Neural-network predictions for known or invented materials (not calculations)

Cmcm InPO4(112) on Pmn21 Cu3AsS4(010) by ML-r2SCAN+rVV10 => minimum distance across the interface d_min 1.96 Å